Estimated by a model fitted to DFT

| crystal | functional | remark | work of separation [J/m²] |
|---|---|---|---|
| Pm-3m Ti3AlC(100)/P6_3/mmc Ti2AlN(0001) | ML-estimated r²SCAN+rVV10 | - | 4.24 |
| Pnma Ru2Si(001)/P-6m2 WC(10-10) | ML-estimated r²SCAN+rVV10 | - | 4.42 |
| F-43m BeTe(110)/I4/mmm Dy2O2Te(103) | ML-estimated r²SCAN+rVV10 | - | 0.6 |
| R-3 CaMgC2O6(10-14)/I-42d CuBSe2(110) | ML-estimated r²SCAN+rVV10 | - | 0.4 |
| Fm-3m Pt(111) on Pnnm Zr2Se(010) | ML-estimated r²SCAN+rVV10 | - | 4.51 |
| P-3m1 PtSe2(0001)/Pm-3m TiIr3(110) | ML-estimated r²SCAN+rVV10 | - | 2.03 |
| P6/mmm VB2(10-12) on F-43m CdS(110) | ML-estimated r²SCAN+rVV10 | this method failed a lab check: work of separation | 1.93 |
| Pm-3m Ti3AlN(100)/Pm-3m NdB6(111) | ML-estimated r²SCAN+rVV10 | - | 2.59 |
| Fm-3m ZrN(100)/P4/mmm CuAu(101) | ML-estimated r²SCAN+rVV10 | - | 2.12 |
| R-3m Bi(0001) on Fm-3m Yb(111) | ML-estimated r²SCAN+rVV10 | - | 1.16 |
| Pm-3m ZrIr3(100)/P6_3/mmc AuSn(10-10) | ML-estimated r²SCAN+rVV10 | - | 3.2 |
| Fm-3m CeO2(110) on C2/m AlNbO4(20-1) | ML-estimated r²SCAN+rVV10 | - | 0.6 |
| I4/mcm Zr2Si(211) on P63/mmc Tm(10-11) | ML-estimated r²SCAN+rVV10 | - | 2.76 |
| Fd-3m LuIr2(111)/R-3m SmSI(0001) | ML-estimated r²SCAN+rVV10 | this method failed a lab check: work of separation | 0.85 |
| I4/mmm TiGa3(101)/P6_3/mmc V2AlC(0001) | ML-estimated r²SCAN+rVV10 | - | 4.13 |
| I4/mmm NbGa3(001)/Fm-3m KBr(100) | ML-estimated r²SCAN+rVV10 | this method failed a lab check: work of separation | 0.34 |
| P-3m1 Ni2In3(0001)/I4_1/a CaWO4(001) | ML-estimated r²SCAN+rVV10 | this method failed a lab check: work of separation | 0.45 |
| I4/mcm W5Si3(110)/Pm-3m TmAu(110) | ML-estimated r²SCAN+rVV10 | - | 3.02 |
| Fd-3m ZrW2(100) on I41/a BaWO4(001) | ML-estimated r²SCAN+rVV10 | this method failed a lab check: work of separation | 1.82 |
| Pnma PdGe(101)/Pm-3m FeNi3(100) | ML-estimated r²SCAN+rVV10 | - | 3.87 |
| C2/m Nb6C5(021)/Pm-3m AuZn(100) | ML-estimated r²SCAN+rVV10 | - | 2.66 |
| R-3m MoB2(10-11)/P6_3/mmc Tl(0001) | ML-estimated r²SCAN+rVV10 | - | 1.97 |
| I4/mmm WSi2(110)/Fm-3m VH2(111) | ML-estimated r²SCAN+rVV10 | - | 2.79 |
| Pm-3m RuAl(110) on P6/mmm AlB2(0001) | ML-estimated r²SCAN+rVV10 | - | 4.55 |